## non-crystalline 70.3SiO2·21.6SrO·8.1Al2O3
ML-r2SCAN meta-GGA results
remark: a learned potential made the glass
estimated gap with tail states: 4.44 eV

## solid solution of iodine in rhodium at a temperature of 500 K
ML-r2SCAN meta-GGA results
free energy of segregation to grain boundaries: -1.34 eV